Formula & Symmetry & Functional & Remark & Result \\
\hline
KTa0.75Nb0.25O3/Ba0.5Sr0.5ZrO3 on SrHf0.5Sn0.5O3(001) & - & an ML model of a dielectric-dependent hybrid with spin–orbit coupling & this method failed a lab check & CBO (Ba$_{0.5}$Sr$_{0.5}$ZrO$_3$ relative to KTa$_{0.75}$Nb$_{0.25}$O$_3$) 1.81 eV \\
YZn on Si(111) & - & ML-r2SCAN with HSE06 band edges & this method failed a lab check & n-type Schottky barrier height 0.25 eV \\
orthorhombic RhPdAu intermetallic & No. 44 & ML-DFT (LDA) & - & predicted band gap 0.00 eV \\
tetragonal cesium potassium magnesium fluoride (CsK$_5$Mg$_6$F$_{18}$) & No. 123 & ML-DFT-HSE06 & - & predicted band gap 9.24 eV \\